A fitted model's guesses for materials that may not exist.

When NbSi$_{2}$(0001) deposited on NiSi$_{2}$(110) is calculated with ML-r²SCAN+rVV10, the contact potential difference Φ(NbSi$_{2}$) − Φ(NiSi$_{2}$) is -0.65 eV.

When AlB2-type YSi$_{2}$(10$\bar{1}$0) deposited on TiB$_{2}$(0001) is calculated with ML-r²SCAN+rVV10, the contact potential difference Φ(YSi$_{2}$) − Φ(TiB$_{2}$) is -0.58 eV.

When AuZn(111) deposited on NiAs-type IrSb(0001) is calculated with ML-r²SCAN+rVV10, the contact potential difference Φ(AuZn) − Φ(IrSb) is -0.28 eV.

We ran ML-r²SCAN+rVV10 on IrO$_{2}$(110) deposited on Ti$_{5}$Si$_{3}$(0001), lattice match 2 and found that its contact potential difference Φ(IrO$_{2}$) − Φ(Ti$_{5}$Si$_{3}$) is 2.82 eV.

We ran ML-r²SCAN+rVV10 on TbMg(110) deposited on Au(100) and found that its contact potential difference Φ(TbMg) − Φ(Au) is -1.44 eV.

When CuS$_{2}$(100) deposited on Ir$_{3}$Si$_{4}$(100) is calculated with ML-r²SCAN+rVV10, the contact potential difference Φ(CuS$_{2}$) − Φ(Ir$_{3}$Si$_{4}$) is 0.72 eV.

We ran ML-r²SCAN+rVV10 on Fm-3m Cu(110) on Fd-3m YNi2(110), fit 4 and found that its contact potential difference Φ(Cu) − Φ(YNi$_{2}$) is 0.53 eV.

When Fm-3m YP(100) on Pm-3m SrMg(110) is calculated with ML-r²SCAN+rVV10, the contact potential difference Φ(YP) − Φ(SrMg) is 1.01 eV.

We ran ML-r²SCAN+rVV10 on NbSe$_{2}$(0001) deposited on TaN(11$\bar{2}$0) (P$\bar{6}$m2), lattice match 2 and found that its contact potential difference Φ(NbSe$_{2}$) − Φ(TaN) is 1.24 eV.

We ran ML-r²SCAN+rVV10 on TaMoN(001) deposited on LaCd(111) and found that its contact potential difference Φ(TaMoN) − Φ(LaCd) is -0.11 eV.

When P4/mbm YB4(100) on P6/mmm NbAu2(10-10), fit 3 is calculated with ML-r²SCAN+rVV10, the contact potential difference Φ(YB$_{4}$) − Φ(NbAu$_{2}$) is -0.51 eV.

We ran ML-r²SCAN+rVV10 on Im-3m Na(110) on Fm-3m NdTe(100) and found that its contact potential difference Φ(Na) − Φ(NdTe) is -0.14 eV.